Machine-learning estimates, not calculations

{"formula": "Ga2O3", "sg": "C2/m", "case": "interstitial iron diffusion, β-phase, charge +1", "xc": "ML-HSE06", "rate-limiting migration barrier [eV]": 0.13}
{"formula": "4H-SiC", "case": "Ca(C) diffusing via V(C), q = +2", "xc": "estimated r2SCAN", "kinetic barrier to long-range diffusion [eV]": 4.74}
{"formula": "wurtzite ZnO", "case": "N occupying one O site directly beside B on the Zn sublattice", "xc": "ML-HSE06", "binding energy evaluated at mid-gap [eV]": 0.97}
{"formula": "argutite (GeO2)", "case": "substitutional Be on the Ge site and one H atom in an interstitial position on neighbouring sites", "xc": "ML-predicted HSE06", "remark": "shallow levels aren't counted", "+1/0 charge-state transition energy above the VBM [eV]": 0.52}
{"formula": "InGaZnO4", "sg": "P2/m", "case": "nearest-neighbour pair of Ba substituting for Zn and the P_Zn substitutional defect, an ordered alloy", "xc": "ML-predicted HSE06", "binding energy when E_F lies at mid-gap [eV]": 0.38}
{"formula": "monoclinic HfO2", "case": "La on Hf's site next to interstitial K", "xc": "surrogate HSE06", "binding energy (positive if they attract) (between neutral defects) [eV]": 5.21}
{"formula": "CuAu-I ordered InGaAs2", "sg": "P-4m2", "case": "1NN complex of the Sn_Ga substitutional defect with substitutional Mo on the In site, an ordered alloy", "xc": "ML-HSE06", "energy released by the reaction Mo_In(+1) + Sn_Ga(+1) → Mo_In–Sn_Ga(+2) [eV]": -0.22}
{"formula": "bulk 2H-MoS2", "case": "complex of Si on the Mo sublattice and the Ge_Mo substitutional defect at nearest-neighbour separation", "xc": "surrogate HSE06", "remark": "shallow levels aren't counted", "ε(-2/-3) − E_V [eV]": 1.31}
{"formula": "cubic Y2O3", "sg": "Ia-3", "case": "one O atom in an interstitial position adjacent to Zn occupying one Y site", "xc": "estimated HSE06", "binding energy of the complex formed via Zn_Y(-1) + O_i(0) → Zn_Y–O_i(-1) [eV]": 0.52}
{"formula": "monoclinic ZrO2", "case": "nearest-neighbor pair of nitrogen in place of one oxygen atom and a B_Zr substitution", "xc": "ML-predicted HSE06", "remark": "shallow levels aren't counted", "E(+3/+2) − E_VBM [eV]": 1.71}
{"formula": "bixbyite In2O3", "sg": "Ia-3", "case": "C on the O sublattice adjacent to the S_O substitutional defect", "xc": "ML-predicted HSE06", "neutral complex dissociation energy [eV]": 0.86}
{"formula": "α-SnO", "sg": "P4/nmm", "case": "Li substituting for Sn immediately neighbouring In on the Sn sublattice", "xc": "ML-estimated HSE06", "binding energy (positive if they attract) (In_Sn(-1) + Li_Sn(-1) → In_Sn–Li_Sn(-2)) [eV]": -0.2}
{"formula": "rock-salt MgO", "case": "Sb_Mg + V_Mg complex in the -1 charge state", "xc": "ML-estimated r2SCAN", "migration barrier [eV]": 2.8}
{"formula": "β-Si3N4", "case": "nearest-neighbour pair of a single P atom replacing Si and the In_Si substitutional defect", "xc": "surrogate HSE06", "remark": "shallow levels aren't counted", "transition level below conduction band (+1/0) [eV]": 5.76}
{"formula": "wurtzite GaN", "case": "Al_Ga-Lu_Ga complex", "xc": "ML-predicted HSE06", "Fermi-level-dependent binding energy at mid-gap [eV]": 0.02}
{"formula": "rutile SnO2", "case": "B_Sn-In_Sn complex", "xc": "surrogate HSE06", "binding energy associated with B_Sn(-1) + In_Sn(-1) → B_Sn–In_Sn(-2) [eV]": -0.12}